Machine-learning estimates, not calculations

Substitutional calcium on the aluminum sublattice next to an extra, interstitial potassium atom in 2H-AlN was studied in ML-HSE06 (remark: shallow levels aren't counted), where its +1/0 thermodynamic level below the CBM equals 4.92 eV.

Pd_i^+2 in HfO2 (monoclinic) was studied in ML-estimated HSE06, where its kinetic barrier to long-range diffusion equals 3.7 eV.

Within ML-HSE06, a complex of Ag substituting for In and I in place of one O atom in bixbyite In2O3 is found to have a binding energy (positive if they attract) (Ag_In(0) + I_O(+1) → Ag_In–I_O(+1)) of 2.03 eV.

Within ML-predicted HSE06, interstitial Mn next to interstitial Ni in θ-Al2O3 (C2/m) (remark: shallow levels aren't counted) is found to have a +5/+4 level, VBM-referenced of 0.38 eV.

Within estimated HSE06, diffusing Au interstitials carrying total charge +1 in ZrO2 (tetragonal) is found to have a migration enthalpy of 1.51 eV.

Within ML-estimated HSE, substitutional P on the Si site adjacent to substitutional vanadium on the Ge site in zinc-blende Si0.5Ge0.5 (an ordered alloy) is found to have a pair binding energy for Fermi level at the conduction band minimum (energy released on pairing) of 0.8 eV.

Within ML-estimated HSE06, Te on Si's site next to vanadium (V, which isn't a vacancy) on Si's site in diamond cubic Si (Fd-3m) is found to have an Eb (Fermi level at the valence band maximum, positive means attraction) of 0.22 eV.

Within surrogate HSE06, P interstitial, q = -1 in SiC (3C) is found to have a migration barrier of 1.61 eV.

P on the Ge site paired with an extra, interstitial Cu atom in diamond-cubic Ge (Fd-3m) was studied in ML-estimated HSE06, where its pair binding energy (P_Ge(+1) + Cu_i(+1) + 2 e⁻ → P_Ge–Cu_i(0)) equals 0.12 eV.